A fitted model's guesses for known or invented materials (not simulated directly).

* Ta6AlV2Ni9 [Cmc21]: ML-r2SCAN reflectivity at 550 nm 56.3 %
* Nb2ZnFeCu2 [Pm]: ML-r2SCAN reflectivity at 550 nm 57.9 %
* La6Zn5 [Cmmm]: ML-r2SCAN reflectivity at 550 nm 63.7 %
* LaZrPd6 [P4/mmm]: ML-r2SCAN reflectivity at 550 nm 58.3 %
* ZrZnAuGe2 [I-4m2]: ML-r2SCAN reflectivity at 550 nm 53.9 %
* Co2Ga11 [I-43m]: ML-r2SCAN reflectivity at 550 nm 66.7 %
* SrSc2Ga4 [Immm]: ML-r2SCAN reflectivity at 550 nm 46.2 %
* Ni4GaAl3 [Pbam]: ML-r2SCAN reflectivity at 550 nm 37.3 %
* BaNi4Zn [F-43m]: ML-r2SCAN reflectivity at 550 nm 57.0 %
* Sc3Pd6Zn2 [Im-3m]: ML-r2SCAN reflectivity at 550 nm 53.1 %
* CaGa2Ag6 [I4/mmm]: ML-r2SCAN reflectivity at 550 nm 74.9 %
* BaFeAsSe [P4/nmm]: ML-r2SCAN reflectivity at 550 nm 31.1 %